CaIn2P2(0001) [P63/mmc] deposited on Sb2Te2Se(0001) [R-3m] | ML-r²SCAN+rVV10 with HSE06 band edges | Ev(CaIn2P2) - Ev(Sb2Te2Se): 0.36 eV
Y4MgRh (space group Cc, monoclinic) | ML-DFT-r2SCAN | bare plasma frequency ωpl: 1.54 eV
strontium monoxide (SrO) (space group F-43m, cubic), (110)-oriented surface | ML-DFT-r2SCAN | E_surf: 0.74 J m⁻²
Sm2O2S(0001) [P-3m1] covered by Ga(001) [Cmce] | ML-r²SCAN+rVV10 with HSE06 band edges (remark: this method failed a lab check; 4f levels left out) | n-type Schottky barrier height: 1.24 eV